Task: estimate the ML-r²SCAN+rVV10 result for the Y7Cu2Te2(112) surface (Imm2, #44).
Answer: E_surf 1.08 J/m2

Q: What does ML-r2SCAN give for the Ti3V4C7(11-20) surface (P63/mmc, #194)?
A: The E_surf is 2.91 J/m2.

Task: estimate the ML-r2SCAN result for the TiTc4N3(0001) surface (P63/mmc, #194).
Answer: E_surf 1.86 J/m2

Q: What does ML-r2SCAN give for the Ba3PdIn3Sn2(11-21) surface (P-62m, #189)?
A: The E_surf is 0.55 J/m2.

Task: estimate the ML-r²SCAN+rVV10 result for the (001) surface of ThNb3Ir4 (P4/mmm).
Answer: E_surf 2.14 J/m2

Q: What does ML-r²SCAN+rVV10 give for the (210) surface of In8SbP7 (F-43m)?
A: The E_surf is 0.94 J/m2.

Q: What does ML-r2SCAN give for the Cr4CoDy2(130) surface (Cmcm, #63)?
A: The E_surf is 1.56 J/m2.

Task: estimate the ML-r2SCAN result for the K3Nd(PO4)2(10-1) surface (P21/m, #11).
Answer: E_surf 0.47 J/m2